Estimates for ideal, clean interfaces

| compound | theory | remark | result |
|---|---|---|---|
| MgGeP2(110) grown on GeF2(100) | ML-predicted r2SCAN+rVV10 | - | work per unit area to separate the interface into two free surfaces 0.74 J/m² |
| cubic CdSe(100) grown on YNiSb(100) | ML-predicted r2SCAN+rVV10 | - | work per unit area to separate the interface into two free surfaces 1.64 J/m² |
| Sb(0001) grown on BaMoO3(111) | ML-predicted r2SCAN+rVV10 | - | work per unit area to separate the interface into two free surfaces 1.38 J/m² |
| TbVO4(110) grown on Cu3AsS4(110) | ML-predicted r2SCAN+rVV10 | - | work per unit area to separate the interface into two free surfaces 0.45 J/m² |
| I4/mmm Na2HgO2(001) on I-42d ZnSnSb2(100) | ML-predicted r2SCAN+rVV10 | - | work per unit area to separate the interface into two free surfaces 0.19 J/m² |
| SrMg(111) grown on 4H SiC(0001)A | ML-predicted r2SCAN+rVV10 | this method failed a lab check: work of separation | work per unit area to separate the interface into two free surfaces 3.18 J/m² |
| hexagonal MoS2(0001) grown on SrTa2O6(100) | ML-predicted r2SCAN+rVV10 | - | work per unit area to separate the interface into two free surfaces 0.34 J/m² |
| Ca(001)/BaWO4(101) stack | ML-predicted r2SCAN+rVV10 | this method failed a lab check: a work of adhesion's change between two substrates | reversible work per unit area to separate the interface into two free surfaces 0.8 J/m² |
| Pt(111) grown on Nb2Se3(10-1) | ML-predicted r2SCAN+rVV10 | - | work per unit area to separate the interface into two free surfaces 1.59 J/m² |
| TmIn3(100) grown on TiGa3(101) | ML-predicted r2SCAN+rVV10 | - | work per unit area to separate the interface into two free surfaces 2.22 J/m² |
| P63/mmc Nd(0001) on Pmmn Cu3Sn(021) | ML-predicted r2SCAN+rVV10 | - | work per unit area to separate the interface into two free surfaces 2.41 J/m² |
| MgB2(0001) grown on YB12(100) | ML-predicted r2SCAN+rVV10 | - | work per unit area to separate the interface into two free surfaces 4.13 J/m² |
| Pm-3m VIr3(111) on Cmce KO(111) | ML-predicted r2SCAN+rVV10 | this method failed a lab check: work of separation | work per unit area to separate the interface into two free surfaces 0.66 J/m² |
| RuS2(100) grown on Bi2GeO5(100) | ML-predicted r2SCAN+rVV10 | - | work per unit area to separate the interface into two free surfaces 1.43 J/m² |
| Rh(100) grown on RbF(100) | ML-predicted r2SCAN+rVV10 | this method failed a lab check: work of separation | work per unit area to separate the interface into two free surfaces 0.43 J/m² |
| ThIr5(11-21) grown on NbSe2(0001) | ML-predicted r2SCAN+rVV10 | - | work per unit area to separate the interface into two free surfaces 2.23 J/m² |
| R-3m PtTe(0001) on Pmmn Cu3Ge(100) | ML-predicted r2SCAN+rVV10 | - | work per unit area to separate the interface into two free surfaces 1.08 J/m² |
| PdGe(111) grown on Mg(0001) | ML-predicted r2SCAN+rVV10 | - | work per unit area to separate the interface into two free surfaces 2.08 J/m² |
| P-4m2 AlInP2(100) [zincblende (110)] on F-43m SiGe(110) | ML-predicted r2SCAN+rVV10 | - | work per unit area to separate the interface into two free surfaces 2.55 J/m² |
| P63/mmc NiAs(10-10) on P4/nmm InBi(001) | ML-predicted r2SCAN+rVV10 | - | work per unit area to separate the interface into two free surfaces 0.75 J/m² |
| RbTmS2(10-14) grown on BaPbO3(121) | ML-predicted r2SCAN+rVV10 | - | work per unit area to separate the interface into two free surfaces 0.89 J/m² |
| Ir(110) grown on Cr5B3(101) | ML-predicted r2SCAN+rVV10 | - | work per unit area to separate the interface into two free surfaces 5.81 J/m² |
| CoPt(001) grown on Ti2O3(0001) | ML-predicted r2SCAN+rVV10 | - | work per unit area to separate the interface into two free surfaces 2.58 J/m² |
| P4/mmm Sr2Nb5O9(001) on R-3m KErS2(0001) | ML-predicted r2SCAN+rVV10 | this method failed a lab check: work of separation | work per unit area to separate the interface into two free surfaces 0.45 J/m² |